Machine-learning estimates, not calculations

1. P63/mmc Os(0001) covered by P21212 Pd7Se4(010): surrogate r2SCAN+rVV10 work per unit area to separate the interface into two free surfaces 3.1 J m-2
2. Pm-3n Nb3Pt(111) on Pmn21 AgCu2PS4(010): surrogate r2SCAN+rVV10 (remark: this method failed a lab check: work of separation) work per unit area to separate the interface into two free surfaces 3.4 J m-2
3. Pm-3m SrMg(110) covered by Pm-3m RuAl(100): surrogate r2SCAN+rVV10 work per unit area to separate the interface into two free surfaces 3 J m-2
4. P63/mmc ZrNi3(10-11) covered by Pm-3m MgPd(110): surrogate r2SCAN+rVV10 work per unit area to separate the interface into two free surfaces 3.3 J m-2
5. P43212 ZnP2(001) covered by Pbcn Mo2C(111): surrogate r2SCAN+rVV10 (remark: this method failed a lab check: work of separation) work per unit area to separate the interface into two free surfaces 2.4 J m-2
6. Pnma BaH2(100) covered by P6/mmm YSi2(10-10): surrogate r2SCAN+rVV10 (remark: this method failed a lab check: work of separation) work per unit area to separate the interface into two free surfaces 1 J m-2
7. Sc-terminated ScB2(11−21)/Ta(110) interface: surrogate r2SCAN+rVV10 (remark: this method has passed no lab check, and failed one on pairs that react) reversible work per unit area to separate the interface into two free surfaces 2.7 J m-2
8. Fm-3m YB12(111) covered by Fm-3m ZrB12(111): surrogate r2SCAN+rVV10 work per unit area to separate the interface into two free surfaces 5.6 J m-2